Rough figures, taken from calculations and perturbed at random.

In the approximate HSE06 description of a pair made of yttrium replacing zirconium and silicon replacing zirconium (Y(Zr)–Si(Zr)) in monoclinic ZrO₂ (remark: some electrons of Si_Zr–Y_Zr(-3) may be the host's own), the transition level ε(-1/-3) measured down from the CBM is 0.7 eV.
Result for a vacancy of F next to a vacancy of F in CaF2 (Fm-3m) (remark: at or just beyond a band edge in HSE06), approximate PBE0 level, transition level ε(-1/-2) measured down from the CBM: about 0.50 eV.
For a pair made of an oxygen-site vacancy and hafnium replacing lanthanum (V(O)–Hf(La)) in hexagonal La₂O₃, we find the approximate HSE06 transition level ε(+3/+2) measured down from the CBM to be 1.21 eV.
Property: transition level ε(0/-1) measured down from the CBM; system: a pair made of gallium replacing aluminum and carbon replacing nitrogen (Ga(Al)–C(N)) in wurtzite AlN (P6₃mc); approximate HSE06 value: about 4.2 eV.
We consider a pair made of a nitrogen-site vacancy and phosphorus replacing nitrogen (V(N)–P(N)) in wurtzite GaN, for which the approximate HSE06 transition level ε(+3/+1) measured down from the CBM is 2.2 eV.
